Estimated by a model fitted to DFT

Compound	Functional	Remark	Work of separation [J m⁻²]
TiRu(110) on CaF<sub>2</sub>(110)	surrogate r2SCAN+rVV10	this method failed a lab check: work of separation	0.94
ZrSi<sub>2</sub>(001) on NdSe(100)	surrogate r2SCAN+rVV10	-	1.52
MgB<sub>9</sub>N(0001) on Si<sub>2</sub>N<sub>2</sub>O(110)	surrogate r2SCAN+rVV10	-	2.46
BaCeO<sub>3</sub>(010) on PdS<sub>2</sub>(001)	surrogate r2SCAN+rVV10	-	0.72
P6/mmm YSi2(10-11) on I4/mmm TiGa3(001)	surrogate r2SCAN+rVV10	-	2.42
Na(110) on B-ended TaB2(0001) (aluminium diboride structure)	surrogate r2SCAN+rVV10	this method has passed no lab check, and failed one on pairs that react	1.82
ScGe<sub>2</sub>(021) on YB<sub>2</sub>(11-20)	surrogate r2SCAN+rVV10	-	2.48
SnF<sub>3</sub>(100) on NiO(100)	surrogate r2SCAN+rVV10	-	0.85